Machine-learning estimates, not calculations

crystal  case  functional  remark  result
alpha-quartz silicon(IV) oxide  carbon at the silicon position next to a carbon interstitial (C_Si–C_i)  surrogate HSE06  shallow levels aren't counted  (0/-1) defect level above the top of the valence band 5.92 eV
ceria (cerium(IV) oxide)  fluorine at the oxygen position next to rhenium at the cerium position (F_O–Re_Ce)  ML-predicted HSE06  shallow levels aren't counted  (+3/+2) defect level above the top of the valence band 2.57 eV